Machine-learning estimates for known or invented materials (not calculations)

ML-r2SCAN run on Pt (Fm-3m), dilute Cr solute finished: heat of solution with respect to the pure elemental solute = -1.54 eV
ML-r²SCAN and PBEsol+U run on Bi₂PbO₄ (#83) finished: static dielectric constant ε0 = 20.3
ML-DD-RSH-CAM run on Ta₃GaN₆ (#33), nitrogen monovacancy (remark: further charges may be stable) finished: (+1/0) level relative to the valence band maximum = 2.52 eV
ML-r2SCAN run on In₂ZnO₄ (#227) finished: static dielectric constant ε0 = 10.6
ML-r2SCAN run on amorphous Ta65Fe35 oxide (remark: a learned potential made the glass) finished: zero-frequency dielectric constant = 18.0
ML-r²SCAN+rVV10 run on Cd₂MgCaGe₄As₈ (#13), (101̄) surface plane finished: γ_surf = 0.70 J/m2
ML-r2SCAN run on RuTiTa₂ (#225) finished: ΔHf = -0.28 eV atom⁻¹
ML-HSE06+SOC run on InAs₁₋ₓSbₓ (x = 0.125)/In₀.₅₆₂₅Al₀.₄₃₇₅As₀.₇₅Sb₀.₂₅ heterostructure, strained to GaSb (001) (remark: this method failed a lab check) finished: CBO (In₀.₅₆₂₅Al₀.₄₃₇₅As₀.₇₅Sb₀.₂₅ − InAs₀.₈₇₅Sb₀.₁₂₅) = 0.60 eV
ML-r²SCAN+rVV10 run on Ir(001)–Ta-terminated Ta₂N(101̄1) interface (remark: this method failed a lab check) finished: reversible work per unit area to separate the interface into two free surfaces = 6.17 J/m2
ML-HSE06 run on FeKRb₂F₆ (#156), (112̄0) surface plane, from the bulk band edges finished: ionisation energy = 8.36 eV
ML-r2SCAN run on largely disordered Au₃Lu on an a-HfO₂ substrate, with 4.5 O/nm² at the interface (remark: a learned potential made the glass; this method failed a lab check) finished: effective work function (EWF) = 4.74 eV
ML-GW (G0W0@r²SCAN) run on InOF-1 (C₁₆H₈In₂O₁₀) finished: predicted electronic band gap = 5.78 eV
ML-r²SCAN+rVV10 and PBEsol+U run on In₇Cu₈SbSe₈S₈ (#5) finished: optical dielectric constant = 12.5
ML-r²SCAN+rVV10 run on Fm-3m Ca(100) on R-3m Ti8C5(01-12) (remark: this method failed a lab check) finished: work per unit area to separate the interface into two free surfaces = 1.56 J/m2
ML-r2SCAN run on Nb₂LaBa₃O₉ (#164) finished: ΔHf = -3.22 eV atom⁻¹
ML-HSE06+SOC run on In₀.₀₆₂₅Al₀.₅Ga₀.₄₃₇₅Sb/Al₀.₆₈₇₅Ga₀.₃₁₂₅As₀.₅Sb₀.₅ heterostructure, strained to GaSb (110) (remark: this method failed a lab check) finished: VBO (In₀.₀₆₂₅Al₀.₅Ga₀.₄₃₇₅Sb − Al₀.₆₈₇₅Ga₀.₃₁₂₅As₀.₅Sb₀.₅) = 0.31 eV
ML-r²SCAN+rVV10 run on amorphous As43Ge13Se37S7 (remark: a learned potential made the glass) finished: mass density = 4.31 g/cm3
ML-r2SCAN run on ordered Ga₀.₅Al₀.₅P (#160) finished: direction-averaged coefficient of linear thermal expansion (CLTE) at 300 K = 4.2 10⁻⁶/K
ML-r²SCAN+rVV10 run on Pb₂HgV₂O₈ (#38) finished: hole mass = 2.07 m_e
ML-HSE06+SOC run on InAs/In0.5Al0.5As on InP(110) (remark: this method failed a lab check) finished: CBO (In₀.₅Al₀.₅As − InAs) = 0.60 eV
ML-r2SCAN run on ZrNi on InGaAs2(110) finished: interface energy per unit area = -0.14 J/m2
ML-r2SCAN run on Cu₃Al₃Pr₂Na₄Ba₃Si₉ (#37) finished: ΔHf = -0.39 eV atom⁻¹
ML-r²SCAN+rVV10 with HSE06 band edges run on Ni(111)–AlF₃(011̄2) interface finished: n-type barrier height = 2.17 eV
ML-r²SCAN on a learned potential's paths run on Zr₂SiSb₃ (#11), silicon hopping between interstitial positions, path: the easiest finished: E_mig = 0.70 eV
ML-r²SCAN+rVV10 run on CsAu3Se2 (P-3m1), at 300 K finished: monoisotopic lattice thermal conductivity = 0.46 W/(m K)
ML-r²SCAN+rVV10 run on SrNaSb (#189), at T = 300 K finished: monoisotopic lattice thermal conductivity = 2.56 W/(m K)
ML-r²SCAN with hybrid band edges run on amorphous Zr0.6Ga0.4O1.54N0.17 on 4H-SiC (remark: a learned potential made the glass; this method failed a lab check) finished: conduction band offset (barrier for electrons) = 0.23 eV
ML-r2SCAN run on Ra2Ca(AsO4)2 (R-3m) finished: G = 33.5 GPa
ML-r2SCAN run on OsNbAs (#216) finished: G = 79 GPa
ML-PBEsol run on ZnTi₂Zr₂ (#15) finished: intrinsic resistivity at 300 K = 139 μΩ-cm
ML-r²SCAN with HSE06 band edges run on Zn₄Se₃Po (#160), polonium-on-zinc antisite (remark: further charges may be stable) finished: (+1/0) level relative to the valence band maximum = 0.13 eV
ML-r2SCAN run on Tl₂Ge₂O₇ (#12), (010) surface plane finished: γ_surf = 0.80 J/m2